None of the values below was calculated or measured; each is a machine-learned estimate of what the named method would yield. Some random noise has been added.

Next is the Si_O substitutional defect and substitutional Pt on the La site side by side in La2O3, where estimated HSE06 puts the neutral complex binding energy at 4.5 eV.
For As substituting for In and the Li interstitial on neighbouring sites in zinc-blende InP, we find the estimated HSE06 binding energy (separated minus paired, all defects neutral) to be 0.5 eV.
Property: pair binding energy; system: substitutional La on the B site and an extra Au atom between lattice sites on neighbouring sites in cubic BN (remark: all defects neutral); estimated HSE06 value: 0.8 eV.
For Mo at an interstitial site adjacent to interstitial O in rutile SnO2, estimated HSE06 gives the binding energy (drop in energy from two distant neutral defects to one neutral pair) as 3.31 eV.
Question: For the Pt_i defect in the first coordination shell of one Zr atom in place of a host Si atom in Si3N4 (P63/m), what is the binding energy (cost of moving the two defects far apart, all species neutral) in estimated HSE06? Answer: about 1.0 eV.
